| Formula | Space group | Method | Result |
|---|---|---|---|
| rhombohedral F6SnZr | #148 | ML-r2SCAN | effective mass of a hole (m*h) 1.48 m_e |
| trigonal Br6PbTlY | #149 | ML-r2SCAN+rVV10 | effective mass of a hole (m*h) 1.12 m_e |
| monoclinic MgTe5Zn4 | #4 | ML-r2SCAN, averaged at 300 K, over all directions | ⟨mh*⟩ 0.70 m_e |
| monoclinic Cl3N2SbSr6 | #12 | ML-r2SCAN+rVV10 | effective mass of a hole (m*h) 2.89 m_e |
| rhombohedral AsBa6P3 | #146 | ML-r2SCAN+rVV10 | effective mass of a hole (m*h) 3.6 m_e |
| monoclinic Ag3F7Si | #8 | ML-r2SCAN | effective mass of a hole (m*h) 9.1 m_e |
| trigonal CeO8PdV2 | #164 | ML-r2SCAN+U | effective mass of a hole (m*h) 4.2 m_e |
| triclinic C18H26Cl2N2 | #2 | ML-r2SCAN+rVV10 | effective mass of a hole (m*h) 7.7 m_e |